Estimates for ideal, clean interfaces

Crystal  Theory  Remark  Interfacial work of separation [J m⁻²]
YGe3(001) (Cmcm) on SrAl4O7(110) (C2/c)  ML-predicted r2SCAN+rVV10  this method failed a lab check: work of separation  1.62
P6/mmm YCo5(10-10) on Fm-3m Pb(111)  ML-predicted r2SCAN+rVV10  -  2.56
AgMg(110) deposited on CaTiO3(001)  ML-predicted r2SCAN+rVV10  this method failed a lab check: a work of adhesion's change between two substrates  1.09
Cmcm Fe3Al2Si4(021) on F-43m AlP(110)  ML-predicted r2SCAN+rVV10  this method failed a lab check: work of separation  1.71
AuI(001) (P42/ncm) on Cs2O(0001) (R-3m)  ML-predicted r2SCAN+rVV10  -  0.31
Lu(10-10) (P63/mmc) on Sc2C(0001) (P-3m1)  ML-predicted r2SCAN+rVV10  -  2.32
AuSn(10-11) (P63/mmc) on LaAsTe(101) (Pnma)  ML-predicted r2SCAN+rVV10  this method failed a lab check: work of separation  1.11
Au(110) (Fm-3m) on Li2O(111) (Fm-3m)  ML-predicted r2SCAN+rVV10  this method failed a lab check: work of separation  0.8